Surrogate-model predictions

HfO2 (space group Pca21), Sc on Hf's site next to interstitial Cr by ML-predicted HSE06 => binding energy of the pair in charge state +1 0.72 eV